ML-r2SCAN meta-GGA gives Y3Rh2Au (P21/m, monoclinic) an elastic stiffness constant C13 of 76 GPa.
ML-r²SCAN+rVV10 gives the interface between CuPd (110) and B-terminated ScB2 (11−21) (aluminium diboride structure) (remark: this method failed a lab check) a min(W_sep, 2γ_metal) of 3.94 J/m².